Estimated by a model fitted to DFT

HfMo₂(100) grown on Ir₂P(110) was studied in ML-predicted r2SCAN+rVV10, where its work of separation equals 5.13 J m⁻². Within ML-predicted r2SCAN+rVV10, NiSb₂(101) grown on GaP(110) (remark: this method failed a lab check: work of separation) is found to have a work of separation of 0.88 J m⁻².